Estimated by a model fitted to DFT

With ML-r2SCAN+rVV10, we obtain for a tetragonal Hf3Ge2(110)/tetragonal BiOI(001) stack (remark: this method failed a lab check: work of separation) a work of separation (WoS) of 0.7 J/m².
With ML-r2SCAN+rVV10, we obtain for a hexagonal Nb3S4(10-10)/cubic Y3Al5O12(110) stack (remark: this method failed a lab check: work of separation) a work of separation (WoS) of 1.96 J/m².
Calculations on a monoclinic Cu6Sn5(100)/orthorhombic InS(100) stack with ML-r2SCAN+rVV10 (remark: this method failed a lab check: work of separation) yield a work of separation (WoS) of 0.56 J/m².
With ML-r2SCAN+rVV10, we obtain for the interface between TiN(001) and wolframite-structured MgWO4(−111) (remark: this method failed a lab check: a work of adhesion's change between two substrates) an interfacial cleavage energy of 1.06 J/m².